Compound  Space group  Method  Rigidity modulus [GPa]
La6Br13Cd4  Im-3m, no. 229  ML-r2SCAN  11.5
Ca2Cu4SbAs3  P-4m2, no. 115  ML-r2SCAN  28.8